Read every value below as a machine-learned estimate of what the stated method would give, not as a calculation or measurement. Some random noise has been added.

For an extra S atom between lattice sites directly beside Hf on the Y sublattice in bixbyite Y2O3, the ML-predicted HSE06 binding energy (separated minus paired, all defects neutral) is about 3.8 eV.
Q: What is the ML-predicted r2SCAN+rVV10 work of separation (relaxed, with the impurity staying on whichever surface gives the lower energy) for Co(0001) on corundum-type In2O3(11-20) with an amount of Al equivalent to 0.18 ML trapped beneath the film (remark: this method failed a lab check: a work of adhesion's change between two substrates)? A: about 1.7 J/m2.
ML-predicted HSE06 sequential binding energy (energy with which the preformed neutral cluster holds one further neutral interstitial) for an extra Cr atom between lattice sites held at a vacancy whose nearest neighbours include three Bi in silicon: 1.6 eV.
For Pt(111) in contact with SrMoO4(001) (scheelite structure) across an interface containing 1.0e15 atoms/cm² of F (remark: not checked against measurements), the interfacial work of separation expected from ML-predicted r2SCAN is 0.6 J/m².
The value we adopt for the ML-predicted r2SCAN dopant segregation energy (positive if the dopant prefers the semiconductor interior to every interface site) of the amorphous Al0.9Mg0.1O1.45/SiGe(001) interface with Be substituting for Si (remark: an idealized interface; a learned potential made the glass) is -1.7 eV.
Going by ML-predicted r2SCAN, the interface segregation energy (referenced to the dopant inside the semiconductor, negative if the best interface site attracts it) for the Zn interstitial at the junction of amorphous Sc0.8Y0.2O1.5 and Si(001) (remark: an idealized interface; a learned potential made the glass) should be -0.96 eV.
